Predictions of a model fitted to DFT

Compound  Space group  System  Functional  Remark  Transition level ε(+1/0) measured from the VBM [eV]
Ir<sub>2</sub>S<sub>3</sub>  Pbcn  hydrogen at an interstitial site  ML-r²SCAN with HSE06 band edges  further charges may be stable  1.40
Sb<sub>2</sub>Te<sub>2</sub>S  R-3m  fluorine-for-sulfur substitution  ML-DD-RSH-CAM  further charges may be stable  0.39
PdGeO<sub>4</sub>  C2/m  arsenic-for-germanium substitution  ML-HSE  further charges may be stable  2.22
LaMg<sub>2</sub>NbN<sub>4</sub>  Pmn2<sub>1</sub>  lithium-for-magnesium substitution  ML-DD-RSH-CAM  further charges may be stable  0.48
BeZnSn<sub>2</sub>As<sub>4</sub>  I-42m  neodymium-for-zinc substitution  ML-r²SCAN with HSE06 band edges  further charges may be stable; 4f levels left out  0.80
CdSnAs<sub>2</sub>  I-42d  native tin interstitial  ML-r²SCAN+rVV10 with HSE06 band edges  further charges may be stable  0.30
NbO(AsO4)  P4/n  Sn on As's site  ML-DD-RSH-CAM  further charges may be stable  1.84
Sr3Ga2N4  C2/c  N vacancy  ML-r²SCAN with HSE06 band edges  further charges may be stable  2.36
MgSnN<sub>2</sub>  Pna2<sub>1</sub>  native nitrogen interstitial  ML-HSE  further charges may be stable  1.69
Zn<sub>4</sub>P<sub>6</sub>N<sub>12</sub>S  I-43m  arsenic-for-sulfur substitution  ML-r²SCAN with HSE06 band edges  further charges may be stable  0.93
BaP<sub>8</sub>  P-1  silicon-for-phosphorus substitution  ML-DD-RSH-CAM  further charges may be stable  0.31
InNbO<sub>4</sub>  P2<sub>1</sub>/c  vanadium-for-niobium substitution  ML-DD-RSH-CAM  further charges may be stable  1.07
ordered Hg<sub>0.75</sub>Zn<sub>0.25</sub>S  P-43m  vanadium-for-mercury substitution  ML-HSE  further charges may be stable  0.94
As<sub>2</sub>Te<sub>3</sub>  I2<sub>1</sub>3  magnesium-for-tellurium substitution  ML-r²SCAN with HSE06 band edges  further charges may be stable  0.69
Ba<sub>2</sub>CaSbO<sub>5</sub>F  P-1  hydrogen at an interstitial site  ML-DD-RSH-CAM  further charges may be stable  5.66
CaTi<sub>4</sub>N<sub>6</sub>  C2/m  nitrogen vacancy defect  ML-HSE  further charges may be stable  1.61
Ag2AsO3F  C2/c  Hg on Ag's site  ML-HSE  further charges may be stable  1.76
Na<sub>4</sub>HgAs<sub>2</sub>  R-3m  mercury-on-arsenic antisite defect  ML-r²SCAN+rVV10 with HSE06 band edges  further charges may be stable  0.58
MgS  Fm-3m  chlorine-for-sulfur substitution  ML-HSE  further charges may be stable  3.79
K<sub>2</sub>LiAlH<sub>6</sub>  R-3m  iron-for-lithium substitution  ML-HSE  further charges may be stable  2.52
SrCa<sub>2</sub>O<sub>3</sub>  P-3m1  platinum-for-strontium substitution  ML-r²SCAN with HSE06 band edges  further charges may be stable  1.52
LiGaO<sub>2</sub>  R-3m  iridium-for-gallium substitution  ML-HSE  further charges may be stable  2.43
Cu<sub>4</sub>HfO<sub>4</sub>  P4<sub>1</sub>22  native copper interstitial  ML-DD-RSH-CAM  further charges may be stable  2.62
Cu<sub>2</sub>CdGeTe<sub>2</sub>Se<sub>2</sub>  C2  hafnium-for-germanium substitution  ML-HSE  further charges may be stable  0.01